Estimated by a model fitted to DFT

Ti-vacancy-assisted migration of Ti-site Zn in anatase titanium(IV) oxide (6- charge state) was studied in ML-r2SCAN, where its migration barrier equals 2.08 eV. Migration of the Sn interstitial in zinc telluride (2+ charge state) was studied in ML-estimated HSE06, where its migration barrier equals 1.12 eV. Within ML-predicted HSE06, migration of the Re interstitial in tetragonal zirconium(IV) oxide (3+ charge state) is found to have a migration barrier of 2.53 eV. Ni migration by the interstitial mechanism in SiC (F-43m) (3C, charge +2) was studied in ML-HSE06, where its migration barrier equals 2.82 eV. Ni migration by the interstitial mechanism in In2O3 (Ia-3) (bixbyite, charge 0) was studied in ML-estimated r2SCAN, where its migration barrier equals 0.93 eV. N migration by the interstitial mechanism in HfO2 (P21/c) (monoclinic, charge +1) was studied in ML-estimated r2SCAN, where its migration barrier equals 2.37 eV. Migration of the In interstitial in rutile tin(IV) oxide (1+ charge state) was studied in ML-estimated HSE06, where its migration barrier equals 0.63 eV. B-vacancy-assisted migration of B-site Mn in zinc blende boron monoarsenide (1- charge state) was studied in ML-HSE06, where its migration barrier equals 3.83 eV. Migration of the vanadium interstitial in α-quartz silicon(IV) oxide (1+ charge state) was studied in estimated r2SCAN, where its migration barrier equals 0.91 eV. Migration of the Fe interstitial in ordered crystalline indium gallium zinc oxide (neutral charge state) was studied in surrogate HSE06, where its migration barrier equals 0.44 eV. Within ML-predicted HSE06, migration of the B interstitial in cadmium(II) telluride (1- charge state) is found to have a migration barrier of 0.9 eV. Ga-vacancy-assisted migration of Ga-site Ni in β-gallium sesquioxide (4+ charge state) was studied in surrogate HSE06, where its migration barrier equals 2.81 eV. Within estimated r2SCAN, migration of the Cu interstitial in ordered ferroelectric hafnium zirconate (2+ charge state) is found to have a migration barrier of 1.58 eV. Ga-vacancy-assisted migration of Ga-site Nb in gallium mononitride (3- charge state) was studied in surrogate r2SCAN, where its migration barrier equals 2.57 eV. Within surrogate HSE06, migration of the Ga interstitial in orthorhombic disilicon dinitride oxide (3+ charge state) is found to have a migration barrier of 0.77 eV. Migration of the vanadium interstitial in zircon-type ZrSiO4 (2+ charge state) was studied in surrogate HSE06, where its migration barrier equals 0.9 eV. Migration of the Ru interstitial in θ-aluminum(III) oxide (2+ charge state) was studied in surrogate HSE06, where its migration barrier equals 1.43 eV. Within surrogate r2SCAN, Zr migration by the interstitial mechanism in Si (Fd-3m) (diamond-cubic, charge +1) is found to have a migration barrier of 2.3 eV. Within ML-predicted r2SCAN, N-vacancy-assisted migration of N-site Ni in titanium(III) nitride is found to have a migration barrier of 3.45 eV. Migration of the P interstitial in α-quartz germanium(IV) oxide (3+ charge state) was studied in estimated r2SCAN, where its migration barrier equals 1.59 eV. Within estimated HSE06, Ge-vacancy-assisted migration of Ge-site P in germanium (2- charge state) is found to have a migration barrier of 1.18 eV. Ta-vacancy-assisted migration of Ta-site O in rock salt tantalum(IV) carbide was studied in ML-r2SCAN, where its migration barrier equals 4.57 eV. Within estimated r2SCAN, migration of the Au interstitial in wurtzite beryllium monoxide (1+ charge state) is found to have a migration barrier of 0.76 eV. Within estimated HSE06, migration of the Cr interstitial in rhombohedral yttrium oxide fluoride (1+ charge state) is found to have a migration barrier of 2.08 eV. Migration of the Si interstitial in cuprite red copper oxide (4+ charge state) was studied in surrogate r2SCAN, where its migration barrier equals 1.12 eV. Migration of the Sb interstitial in gallium monophosphide (neutral charge state) was studied in surrogate r2SCAN, where its migration barrier equals 0.76 eV. Migration of the In interstitial in bulk 2H-tungsten(IV) sulfide (1+ charge state) was studied in ML-predicted HSE06, where its migration barrier equals 1.41 eV. Migration of the S interstitial in orthorhombic yttrium(III) fluoride (neutral charge state) was studied in estimated r2SCAN, where its migration barrier equals 0.55 eV. Within ML-HSE06, migration of the Se interstitial in diamond-cubic carbon (neutral charge state) is found to have a migration barrier of 4.87 eV. Within estimated r2SCAN, migration of the Cu interstitial in bixbyite yttrium sesquioxide (neutral charge state) is found to have a migration barrier of 0.67 eV. Migration of the Ga interstitial in garnet Y3Al5O12 (3+ charge state) was studied in ML-r2SCAN, where its migration barrier equals 0.86 eV. Co migration by the interstitial mechanism in AlN (P63mc) (wurtzite, charge +2) was studied in surrogate HSE06, where its migration barrier equals 1.64 eV.